SrMnBi2 (I4/mmm) | ML-r²SCAN+rVV10 | shear modulus 25.4 GPa
MgSc₅Zn₆ (Immm) | ML-DFT-r2SCAN | predicted band gap 0.00 eV
Ag₂GaLaS₄ (I222), (010)-oriented surface, from the bulk band edges | ML-r²SCAN+rVV10 | ionization potential 5.03 eV
BaIMo₃O₁₅Pd (C2), vacant oxygen site (Va_{O}) | ML-DFT-r2SCAN (remark: further charges may be stable) | transition level above valence band (0/-1) 1.71 eV
amorphous Si76Ti24 oxynitride with 30% N | an ML model of a learned potential | density 2.81 g/cm³
1L PtSe₂ supported on Re(101̄0) | ML-r²SCAN+rVV10 | unrelaxed work of separation 3.55 J/m²
NiW/a-HfSiO₄ | ML-DFT-r2SCAN (remark: a learned potential made the glass; this method failed a lab check) | effective work function 4.42 eV
Bi₂La₄SSe (Imma), neutral vacant lanthanum site (Va_{La}), La-rich chemical potentials | ML-DFT-r2SCAN | formation energy 2.45 eV